ML estimates (not simulated directly):

With ML-r2SCAN+rVV10, we obtain for amorphous Ta52Pb31Ge11Ti6 oxide (remark: a learned potential made the glass) an E of 60 GPa.
With ML-r2SCAN+rVV10 with HSE06 band edges, we obtain for orthorhombic BaTiO3(100)/tetragonal CuGaSe2(101) a VBO (BaTiO3 relative to CuGaSe2) of -2.22 eV.
Calculations on amorphous Hf0.6Sc0.4O1.8 on GaN with ML-r2SCAN with hybrid band edges (remark: a learned potential made the glass; this method failed a lab check) yield a CBO (Hf0.6Sc0.4O1.8 relative to GaN) of 1.82 eV.
With ML-r2SCAN, we obtain for the NbBC(0001) surface (#187) a work function Φ of 5.73 eV.
Calculations on the Tb3InO6(010) surface (#36) (from the bulk band edges) with ML-r2SCAN (remark: 4f levels left out) yield an ionization energy of 6.86 eV.
Calculations on the crystalline V3Pb–a-Al2O3 interface, with 4.5 O/nm² at the interface with ML-r2SCAN (remark: a learned potential made the glass) yield a rigid work of separation of 1.77 J/m2.
With an ML model of a dielectric-dependent hybrid+SOC, we obtain for PbTiO3/PbSnO3, coherently strained to (001)-oriented LaInO3 (remark: this method failed a lab check) a VBO (PbTiO3 relative to PbSnO3) of 0.53 eV.
With ML-r2SCAN+U, we obtain for ZnTeF6 (#148) a conduction-band effective mass of 1.02 m0.
With ML-r2SCAN+rVV10, we obtain for a film of tetragonal Nb5Si3(100) on hexagonal InN(10-10) (remark: this method failed a lab check) a work of separation (WoS) of 3.22 J/m2.
Calculations on Ca2Ga3CuRh2 (P-3) with ML-r2SCAN+rVV10 yield a Drude plasma frequency of 4.32 eV.
With ML-LDA, we obtain for the (10-10) surface of Nb2PdBe3 (P63/mmc) a surface energy of 2.71 J/m2.
With ML-r2SCAN+rVV10, we obtain for Ca4PdSe3 (#166) an estimated energy band gap of 0.71 eV.
Calculations on AlAs/In0.0625Al0.875Ga0.0625As, coherently strained to (001)-oriented GaAs with ML-HSE06+SOC (remark: this method failed a lab check) yield a CBO (In0.0625Al0.875Ga0.0625As relative to AlAs) of 0.06 eV.
With ML-r2SCAN, we obtain for ZnGaPO (#29) (remark: without LO-TO splitting) a highest Γ-point phonon frequency of 535 cm-1.
With ML-r2SCAN+rVV10 with HSE06 band edges, we obtain for SnSe2 monolayer in contact with ZrC(100) (remark: this method failed a lab check) an electron barrier height of 0.02 eV.
With ML-r2SCAN+rVV10, we obtain for a film of tetragonal K2HgO2(110) on cubic C(111) (remark: this method failed a lab check) a work of separation (WoS) of 2.01 J/m2.
Calculations on the ordered Rb1.5K0.5LiFeCl6(001) surface (#129) with ML-r2SCAN yield a surface energy of 0.16 J/m2.
With an ML model of a learned potential, we obtain for amorphous 64Y2O3–36Al2O3 (mol%) a mass density (ρ) of 4.42 g/cm³.
With ML-r2SCAN, we obtain for Y2Mg5Fe12Ge5 (#157) an E_form of -0.12 eV atom⁻¹.
Calculations on La5SnAu2 (#140) with ML-r2SCAN yield a rigidity modulus of 14.2 GPa.
With ML-r2SCAN, we obtain for Al3AgGa (#63) an estimated energy band gap of 0.00 eV.
With ML-r2SCAN, we obtain for Cs2LiRhH6 (#164) a conduction-band effective mass of 1.04 m0.
Calculations on amorphous Lu0.8Sr0.2O1.4 on Si with ML-r2SCAN with hybrid band edges (remark: a learned potential made the glass; this method failed a lab check) yield a CBO (Lu0.8Sr0.2O1.4 relative to Si) of 1.56 eV.
With ML-HSE06 on a learned potential's paths, we obtain for chlorine diffusion via vacancies in Gd5O4(SeO3)2Cl3 (#12) (ion charge: -1, path: the easiest) a migration energy barrier of 0.68 eV.